Estimates for ideal, clean interfaces

formula, method, remark, ideal work of separation [J m-2]
P63/mmc Ru(10-10) on P63/mmc V2GaC(0001), estimated r²SCAN+rVV10, -, 6.01
film of cubic Rb2S(111) on trigonal SrMg2Bi2(10-11), estimated r²SCAN+rVV10, -, 0.44
film of cubic YAg(100) on hexagonal LaCu2(10-11), estimated r²SCAN+rVV10, -, 2.07
film of orthorhombic V2C(010) on trigonal NiTe2(0001), estimated r²SCAN+rVV10, -, 2.29
film of cubic ZrB12(111) on tetragonal TaNi2(112), estimated r²SCAN+rVV10, -, 5.37
film of hexagonal Ti2GaN(0001) on tetragonal MgSiAs2(100), estimated r²SCAN+rVV10, this method failed a lab check: work of separation, 3.48
film of cubic HfW2(110) on rhombohedral TlErS2(0001), estimated r²SCAN+rVV10, this method failed a lab check: work of separation, 1.54
film of orthorhombic Fe3Al2Si4(010) on orthorhombic CaSO4(001), estimated r²SCAN+rVV10, this method failed a lab check: work of separation, 0.57